Surrogate-model predictions (not first-principles results).

We ran ML-r2SCAN+rVV10 on a neutral W vacancy defect in magnesium tungsten hydride (Mg₂WH₈) (I4̄2m, no. 121) (W-rich limit) and found that its energy of formation is 3.5 eV.
When a neutral S vacancy defect in Gd₃CrWO₆S₃ (P6₃/m, no. 176) (S-rich limit) is calculated with ML-r2SCAN meta-GGA, the energy of formation is 2.8 eV.
When a neutral Zr vacancy defect in Zr₃₃Ge₂Si₁₃ (F222, no. 22) (Zr-rich limit) is calculated with ML-r2SCAN meta-GGA, the energy of formation is 0.8 eV.
We ran ML-r2SCAN meta-GGA on a neutral O vacancy defect in Sc₄SbO₄(AsO₄)₃ (P4̄m2, no. 115) (O-rich limit) and found that its energy of formation is 1.9 eV.
We ran ML-r2SCAN+rVV10 on a neutral Ti vacancy defect in CaTi₂Ir₂ intermetallic (I4/mmm, no. 139) (Ti-rich limit) and found that its energy of formation is 2.6 eV.
When a neutral La vacancy defect in LaSc₈ intermetallic (I4/mmm, no. 139) (La-rich limit) is calculated with ML-r2SCAN meta-GGA, the energy of formation is 1.8 eV.
We ran ML-r2SCAN+rVV10 on a neutral O vacancy defect in GeMoO₄ (P6̄m2, no. 187) (O-rich limit) and found that its energy of formation is 4.4 eV.
We ran ML-r2SCAN meta-GGA on a neutral In vacancy in Ag8In2Ga3 (P2/m) (In-rich) and found that its energy of formation is 0.6 eV.
When a neutral vanadium vacancy defect in praseodymium vanadium boride (PrV₂B₆) (Immm, no. 71) (V-rich limit) is calculated with ML-r2SCAN meta-GGA, the energy of formation is 3.4 eV.
We ran ML-r2SCAN meta-GGA on a neutral Te vacancy in Co2Sn3Te3 (R-3) (Te-rich) and found that its energy of formation is 3.1 eV.
When a neutral O vacancy defect in magnesium zinc nickel oxide (Mg₅Zn₂NiO₈) (P4/mmm, no. 123) (O-rich limit) is calculated with ML-r2SCAN+U, the energy of formation is 5.5 eV.
We ran ML-r2SCAN+rVV10 on a neutral Se vacancy defect in yttrium bismuth selenide (Y₄BiSe₂) (Cmcm, no. 63) (Se-rich limit) and found that its energy of formation is 4.7 eV.
We ran ML-r2SCAN meta-GGA on a neutral Mg vacancy defect in TaMg₃ intermetallic (Pmmn, no. 59) (Mg-rich limit) and found that its energy of formation is 1.3 eV.
We ran ML-r2SCAN+rVV10 on a neutral Si vacancy defect in Ag₂MgSiTe₄ (I4̄, no. 82) (Si-rich limit) and found that its energy of formation is 2.5 eV.
We ran ML-r2SCAN meta-GGA on a neutral B vacancy in Zr3Tl2B4 (P-3m1) (B-rich) and found that its energy of formation is 2.4 eV.
When a neutral O vacancy defect in neodymium pyrogermanate (Fd3̄m, no. 227) (O-rich limit) is calculated with ML-r2SCAN meta-GGA, the energy of formation is 5.3 eV.
When a neutral N vacancy defect in calcium chromium molybdenum nitride (CaCr₂Mo₃N₈) (Cmmm, no. 65) (N-rich limit) is calculated with ML-r2SCAN meta-GGA, the energy of formation is 0.9 eV.
We ran ML-r2SCAN meta-GGA on a neutral Hf vacancy defect in Mn₂HfIn₉ intermetallic (Imma, no. 74) (Hf-rich limit) and found that its energy of formation is 0.9 eV.
When a neutral Co vacancy defect in Co₂TiCu intermetallic (Fm3̄m, no. 225) (Co-rich limit) is calculated with ML-r2SCAN meta-GGA, the energy of formation is 1.1 eV.
We ran ML-r2SCAN meta-GGA on a neutral Li vacancy defect in Li₂AgBi intermetallic (Pnma, no. 62) (Li-rich limit) and found that its energy of formation is 0.9 eV.
When a neutral Au vacancy defect in gold platinum boride (AuPt₂B₂) (P2₁/c, no. 14) (Au-rich limit) is calculated with ML-r2SCAN meta-GGA, the energy of formation is 0.8 eV.
When a neutral O vacancy defect in radium aluminum oxide (RaAl₄O₇) (Pmn2₁, no. 31) (O-rich limit) is calculated with ML-r2SCAN meta-GGA, the energy of formation is 6.2 eV.
We ran ML-r2SCAN+rVV10 on a neutral Sn vacancy in SnTe2 (P-3m1) (Sn-rich) and found that its energy of formation is 1.8 eV.
We ran ML-r2SCAN meta-GGA on a neutral Ge vacancy defect in hafnium nickel germanide (Hf₂NiGe) (P2₁/m, no. 11) (Ge-rich limit) and found that its energy of formation is 3.7 eV.